- NaCaIn₄Ni₄F₂₄ (R3̄m): ML-r2SCAN cohesive energy with SOC 4.15 eV atom⁻¹
- Mg-Y-Ni compound Mg₃YNi₂ (C2/m): ML-r2SCAN cohesive energy with SOC 3.22 eV atom⁻¹
- MnSiIr₂Rh (Cmmm): ML-r2SCAN cohesive energy with SOC 5.71 eV atom⁻¹
- Ba-Mg-Zn compound BaMg₂Zn₄ (C2/m): ML-r2SCAN cohesive energy with SOC 1.80 eV atom⁻¹
- lanthanum iridium tin germanide La₂Ir₃SnGe₄ (P4̄m2): ML-r2SCAN cohesive energy with SOC 5.24 eV atom⁻¹
- W-Cu-Sn compound W₂CuSn (Pmm2): ML-r2SCAN cohesive energy with SOC 5.30 eV atom⁻¹
- lead gadolinium rhenium oxide PbGdReO₆ (P312): ML-r2SCAN cohesive energy with SOC 5.57 eV atom⁻¹
- Cu-Pt compound CuPt₃ (Pm3̄m): ML-r2SCAN cohesive energy with SOC 4.95 eV atom⁻¹
- Cs₄La₃Hg₄BiCl₂₄ (R3̄): ML-r2SCAN+rVV10 cohesive energy with SOC 3.28 eV atom⁻¹
- Zr₅MnIn₂Ni₂Sb₄ (C2): ML-r2SCAN cohesive energy with SOC 4.56 eV atom⁻¹
- Ba-Mg-Pt compound Ba₁₂MgPt₅ (C2/c): ML-r2SCAN cohesive energy with SOC 3.45 eV atom⁻¹
- CrFe6P14W (Pc): ML-r2SCAN cohesive energy with SOC 4.38 eV atom⁻¹